ML estimates (not first-principles results)

| crystal | symmetry | functional | bulk resistivity times mean free path along the axis where the product is largest [×10⁻¹⁶ Ω m²] |
|---|---|---|---|
| Sc4Co3Au | R-3m | ML-r2SCAN | 16 |
| VPtNiRu | Pmmm | ML-r2SCAN | 14 |
| Y3MgZn2Sn4 | R3 | ML-r2SCAN | 43 |
| Zr6C3Sn2 | C2/m | ML-r2SCAN | 40 |
| Mn5Ga4Fe4CuSn | R3m | ML-r2SCAN | 27 |
| ZrFe6Ge6 | Immm | ML-r2SCAN | 52 |
| Ta4Al7P7Pd35Pb | Imm2 | ML-r2SCAN | 62 |
| Y3Zr2TaN6 | C2/m | ML-r2SCAN | 14 |
| Fe4ZnAl5 | Pmmm | ML-r2SCAN | 47 |
| Ca7InCu2P3 | Cmmm | ML-r2SCAN | 263 |
| Ba6Ag2Pd | Fmmm | ML-r2SCAN+rVV10 | 31 |
| Zr3AuIn3 | Imm2 | ML-r2SCAN | 38 |
| CaAg2CP | I4mm | ML-r2SCAN | 30 |
| Ag2AlSn2 | P-1 | ML-r2SCAN | 22 |
| Ba9Ag3Pt4S8 | P63/mmc | ML-r2SCAN | 679 |
| Nb9Re4Mo15W | Pmm2 | ML-r2SCAN | 11 |
| Ba4Hf2Zr2TiNb5Ni8 | P63mc | ML-r2SCAN | 53 |
| YGeSe | P4/nmm | ML-r2SCAN+rVV10 | 155 |
| ScSnSb | I4/mmm | ML-r2SCAN | 36 |
| Hf9Zr9Ta2Mn3As8 | Cmme | ML-r2SCAN | 61 |
| YLi8 | I4/mmm | ML-r2SCAN | 21 |
| MnFe3Co5SnRh6 | P3 | ML-r2SCAN | 17 |
| La2TiAl3P4 | P-4m2 | ML-r2SCAN | 83 |
| Mg3Pd2Sn | P4/mmm | ML-r2SCAN | 14 |